1. P4/mmm MnPd(110) deposited on Pnnm RuP$_2$(101): ML-r²SCAN+rVV10 (remark: this method failed a lab check) work of separation per unit area 3.08 J/m²
2. film of Mg$_3$Sn on a-HfO$_2$, with 4.5 interfacial O atoms per nm²: ML-r2SCAN (remark: a learned potential made the glass; this method failed a lab check) metal gate effective work function 3.44 eV
3. monolayer Bi2Te3 on Co(0001): ML-r²SCAN+rVV10 with HSE06 band edges (remark: this method failed a lab check) n-type SBH -0.82 eV
4. C2/m CoGe(001) deposited on F-43m BeTe(110): ML-r²SCAN+rVV10 (remark: this method failed a lab check) work of separation per unit area 1.61 J/m²